Estimates, from a fitted model

compound | ML-estimated band gap [eV]
GaBi0.2P0.8 = 1.1
CsLa6PPbO13 = 4.0
Tb0.15Lu0.85NiO3 = 0.51
Te0.86PbSe0.14 = 0.24
Tl2GeSe5 = 1.4
Ge0.03Si0.97O2 [C2/c] = 8.2
SrLi4Dy2O6 = 5.7
W0.6Se2Mo0.4 = 1.6